Cs₁₂Bi₈H₄Pd₉ (P2/m) was studied in ML-r²SCAN+rVV10, where its incompressibility equals 17.4 GPa.
A (112)-oriented surface of Ir₅Co (C2/m) was studied in ML-r2SCAN meta-GGA, where its work function equals 5.42 eV.
Within ML-r2SCAN meta-GGA, the (10-1) surface of Cs2Bi2US6 (C2/m) is found to have an ionization potential of 3.94 eV.
A vacancy on the F sublattice in AlFeF₄ (P4̄2c) was studied in ML-DD-RSH-CAM (remark: further charges may be stable), where its (0/+1) donor level above the valence band equals 3.15 eV.